Note: every value here is a machine-learned estimate of the named method's result; none was calculated or measured. Some random noise has been added.

The predicted relaxed film-substrate work of separation for the Ga(010)-on-CoSi(001) interface carrying N at an areal density of 9.4 nm^-2 (remark: not checked against measurements), using ML-predicted DFT-r2SCAN, is 1.4 J/m^2.
The binding energy (positive if they attract) (between neutral defects) for the Cr_Si-Sc_Si associate in Si (silicon), according to ML-predicted DFT-HSE06, is about 2.2 eV.
The ML-predicted DFT-HSE06 binding energy of the complex for neutral pair from neutral constituents (positive if bound) for Ni on Ge's site next to vanadium on Si's site in zinc-blende SiGe (F-43m, an ordered alloy) is 1.8 eV.
For Al on the Si sublattice placed at the Y3Au2 (relaxed from COD 2018283)-on-Si(001) interface (remark: an idealized interface), we find the ML-predicted DFT-r2SCAN segregation energy (negative when the best interface site is more stable than a site inside the semiconductor) to be about -1.68 eV.
The value we adopt for the ML-predicted r2SCAN+rVV10 relaxed separation energy per unit area of an overlayer of Nb(110) on S-ended Ti2SC(0001) with S impurities at 9.0e14 cm⁻² at the buried interface (remark: this method has passed no lab check, and failed one on pairs that react) is 0.39 J/m^2.
The value we adopt for the ML-predicted r2SCAN+rVV10 work of adhesion (energy per area to part the interface into relaxed surfaces, leaving the impurity where the energy is lower) of baddeleyite-type HfO2(111) covered first with an amount of S equivalent to 0.38 ML and then with NiAl(110) (remark: this method failed a lab check: a work of adhesion's change between two substrates) is 0.8 J/m^2.
With the ML-predicted DFT-r2SCAN functional, the segregation energy (energy change on moving the dopant from inside the semiconductor to its most stable interface site) for a-Sc0.6La0.4O1.5 on Si(001) with N occupying one Si site at the interface (remark: an idealized interface; a learned potential made the glass) works out to -1.67 eV.
The ML-predicted DFT-r2SCAN data give the interface segregation energy (referenced to the dopant inside the semiconductor, negative if the best interface site attracts it) for a single S interstitial where Ba (bcc) meets SiGe(110) (remark: an idealized interface) as -3.95 eV.
Evaluating the association energy (neutral pair from neutral constituents, positive = bound) for Bi replacing O adjacent to Mo replacing La (Bi_{O}–Mo_{La}) in rhombohedral AlLaO3 (R-3c) with ML-predicted DFT-HSE06 gives 4.06 eV.
The ML-predicted r2SCAN+rVV10 number for the relaxed work of separation of CuZn(110) deposited over 10.2 atoms of C per square nanometre on Zr-ended Zr2SnC(0001) (remark: this method has passed no lab check, and failed one on pairs that react) is about 2.8 J/m^2.
For the segregation energy (best interface site versus semiconductor bulk, negative values favour pile-up) of one Al atom in place of a host Ge atom sitting between the a-AlLaO3 film and the Ge(001) surface (remark: an idealized interface; a learned potential made the glass), ML-predicted DFT-r2SCAN yields about -2.83 eV.
